Al2 Mg1 Se1 Te3 [P1, triclinic] | ML-HSE06 | estimated VBM–CBM gap: 2.91 eV